Output of a DFT surrogate for possibly hypothetical materials (not simulated directly)

We ran ML-r2SCAN+rVV10 on a film of trigonal SrMg2As2 (10-11) on corundum-type Mg4Nb2O9 (0001) (remark: this method failed a lab check) and found that its work per unit area to separate the interface into two free surfaces is 1.3 J/m^2.

When a film of orthorhombic Rb2S3 (100) on cubic BAs (110) is calculated with ML-r2SCAN+rVV10 (remark: this method failed a lab check), the work per unit area to separate the interface into two free surfaces is 0.7 J/m^2.

When a film of cubic NaF (100) on CsCl-type PrMg (111) is calculated with ML-r2SCAN+rVV10 (remark: this method failed a lab check), the work per unit area to separate the interface into two free surfaces is 0.6 J/m^2.

When Fm-3m CaF2(111) on Pca21 ZrO2(100) is calculated with ML-r2SCAN+rVV10 (remark: this method failed a lab check), the work per unit area to separate the interface into two free surfaces is 1.5 J/m^2.

When a film of cubic CaS (100) on tetragonal GeO2 (101) is calculated with ML-r2SCAN+rVV10 (remark: this method failed a lab check), the work per unit area to separate the interface into two free surfaces is 0.8 J/m^2.

When a film of hexagonal Zr (0001) on cubic La (111) is calculated with ML-r2SCAN+rVV10 (remark: this method failed a lab check), the work per unit area to separate the interface into two free surfaces is 2.5 J/m^2.

When a film of cubic InP (110) on columbite-type CaNb2O6 (100) is calculated with ML-r2SCAN+rVV10 (remark: this method failed a lab check), the work per unit area to separate the interface into two free surfaces is 0.7 J/m^2.

When a film of tetragonal Ag4SiO4 (111) on tetragonal PbF4 (001) is calculated with ML-r2SCAN+rVV10 (remark: this method failed a lab check), the work per unit area to separate the interface into two free surfaces is 1.1 J/m^2.

We ran ML-r2SCAN+rVV10 on Fm-3m Co2MnSi(110) on Pbca ZnAs(010) (remark: this method failed a lab check) and found that its work per unit area to separate the interface into two free surfaces is 2.1 J/m^2.

We ran ML-r2SCAN+rVV10 on a film of cubic CsF (110) on triclinic HfZrO4 (001) [baddeleyite (001)] (remark: this method failed a lab check) and found that its work per unit area to separate the interface into two free surfaces is 0.9 J/m^2.

We ran ML-r2SCAN+rVV10 on a film of tetragonal InPS4 (100) on orthorhombic Bi2TeO6 (010) (remark: this method failed a lab check) and found that its work per unit area to separate the interface into two free surfaces is 0.7 J/m^2.

We ran ML-r2SCAN+rVV10 on a film of cubic AlAs (100) on tetragonal CuAlS2 (101) (remark: this method failed a lab check) and found that its work per unit area to separate the interface into two free surfaces is 1.1 J/m^2.

When a film of cubic Ir (110) on tetragonal TiAlN2 (001) [rock salt (100)] is calculated with ML-r2SCAN+rVV10 (remark: this method failed a lab check), the work per unit area to separate the interface into two free surfaces is 4.3 J/m^2.

When a film of tetragonal Sn (100) on orthorhombic perovskite YScO3 (110) is calculated with ML-r2SCAN+rVV10 (remark: this method failed a lab check), the work per unit area to separate the interface into two free surfaces is 0.9 J/m^2.

We ran ML-r2SCAN+rVV10 on C2/m TaAs2(20-1) on R-3m CuGaO2(01-12) (remark: this method failed a lab check) and found that its work per unit area to separate the interface into two free surfaces is 0.9 J/m^2.

We ran ML-r2SCAN+rVV10 on a film of rhombohedral PdCoO2 (0001) on hexagonal Ti2AlC (0001) (remark: this method failed a lab check) and found that its work per unit area to separate the interface into two free surfaces is 6.6 J/m^2.